Estimates for ideal, clean interfaces

[ML-r2SCAN+rVV10] Pd3Sn(100)/NaYS2(0001) interface (remark: this method failed a lab check: work of separation): interface separation energy = 0.64 J m-2
[ML-r2SCAN+rVV10] Cu(111)/cubic GaN(100) interface (remark: this method failed a lab check: work of separation): interface separation energy = 3.26 J m-2
[ML-r2SCAN+rVV10] TiRu(110)/Mo3Te4(10-11) interface: interface separation energy = 2.12 J m-2
[ML-r2SCAN+rVV10] Cmcm Pd3Te2(010) on Pmmn CuTe(001): interface separation energy = 0.71 J m-2